Provenance: each value below was estimated by a machine-learned model emulating the named method, and none was calculated or measured. Some random noise has been added.

ML-r²SCAN+rVV10 predicts the relaxed adhesion energy (work per area to split the interface, minimized over which surface keeps the impurity) for Ag (111)/TaN-terminated Ta₂N (1̄21̄1) with zirconium at 0.20 monolayer coverage between film and substrate (remark: this method has passed no lab check, and failed one on pairs that react) to be about 2.8 J/m².
Modelling the vacancy–chromium complex (V(O)–Cr(Al)) in θ-Al2O3 with ML-DFT-HSE06, one finds that the E_bind (neutral pair from neutral constituents, > 0 is attractive) is 0.5 eV.
The short answer is that the ML-DFT-HSE06 binding energy of the complex (neutral pair from neutral constituents, positive = bound) for a Fe interstitial defect adjacent to a H interstitial defect in diamond cubic silicon is 2.08 eV.
The table lists the ML-DFT-HSE06 binding energy (positive if they attract) (between neutral defects) for Cu in an interstitial position adjacent to a substitutional P dopant in Ge as 0.5 eV.
The ML-DFT-r2SCAN value of the interfacial segregation energy for arsenic substituting for Si located at the Si (001)/Cu (fcc) boundary (remark: an idealized interface) is -0.99 eV.
Entry for an interstitial zinc atom at the boundary between Si (001) and a film of Tl (remark: an idealized interface): ML-DFT-r2SCAN bulk-to-interface transfer energy (dopant energy at the best interface site minus that in the semiconductor) = -1.7 eV.
